These calculated values have been blurred a little, so none is exact

bixbyite indium(III) oxide in Ia-3, defect pair of a Ga dopant on an In site and a C dopant on an O site | approximate HSE06 | transition level above valence band (+3/+2) 1.92 eV
B1 magnesia, defect pair of a N dopant on an O site and a Li dopant on a Mg site | approximate HSE06 | transition level below conduction band (+3/0) 5.48 eV
4H-SiC in P63mc, Al on Si's site next to a vacancy of Si | approximate HSE06 (remark: Al_Si–v_Si(-4) may not be converged; Al_Si–v_Si can rearrange into a lower defect; v_Si(-4) may not be converged; v_Si can rearrange into a lower defect) | binding energy (positive if they attract) (Fermi level at the conduction band's bottom) -0.88 eV
zinc-blende InP in F-43m, C on P's site next to Mg on In's site | approximate HSE06 | transition level above valence band (-1/-2) 0.6 eV
wurtzite gallium(III) nitride in P63mc, defect pair of an In dopant on a Ga site and a Fe dopant on a Ga site | approximate HSE06 | transition level above valence band (+1/0) 0.51 eV
hafnium orthosilicate in I41/amd, defect pair of a N dopant on an O site and a B dopant on a Si site | approximate HSE06 (remark: B_Si–N_O(+4) has rearranged away from the named sites; N_O(+5) may not be converged; the host may rearrange around N_O(+5)) | binding energy (positive if they attract) (Fermi level at the valence band's top) 2.51 eV
zinc-blende ZnTe, defect pair of a P dopant on a Te site and a P dopant on a Te site | approximate HSE06 | binding energy (positive if they attract) (between neutral defects) -0.19 eV
wurtzite aluminum nitride, Cd dopant on an Al site | approximate HSE06 | transition level above valence band (+1/0) 0.59 eV
A-lanthana, H at an interstitial site | approximate HSE06 | transition level above valence band (+1/-1) 2.72 eV
HZO in Pc, defect pair of an Y dopant on a Zr site and a Ga dopant on a Hf site, ordered mixed crystal | approximate HSE06 (remark: the host may rearrange around Ga_Hf–Y_Zr(+2); the host may rearrange around Ga_Hf–Y_Zr(+1)) | transition level above valence band (+2/+1) 0.25 eV
2H-WS2 in P63/mmc, N on S's site next to a vacancy of S | approximate HSE06 | binding energy (positive if they attract) (between neutral defects) 0.85 eV
α-Al2O3 in R-3c, Zn on Al's site next to Zr on Al's site | approximate HSE06 | binding energy (positive if they attract) (between neutral defects) 5.92 eV
rutile titania, defect pair of an O vacancy and an Al dopant on a Ti site | approximate HSE06 (remark: sensitive to the host's soft mode) | binding energy (positive if they attract) (between neutral defects) 2.88 eV
cubic Y2O3 in Ia-3, F on O's site next to Ge on Y's site | approximate HSE06 | binding energy (positive if they attract) (between neutral defects) 3.18 eV
rutile germania in P42/mnm, defect pair of an O vacancy and a N dopant on an O site | approximate HSE06 (remark: N_O–v_O(+4) may not be converged) | transition level above valence band (+4/+2) 0.36 eV
stannic oxide in P42/mnm, diffusion of the Ga_Sn-V_Sn complex, rutile, charge state -5 | approximate r2SCAN (remark: r2SCAN's barrier changed by -0.32 eV from the smaller supercell to the larger, so it may not be converged in the cell's size; The guest and the vacancy have formal charges of one sign, so they may repel, and be kept together only by the definition) | migration barrier (along [0 0 1]) 2.81 eV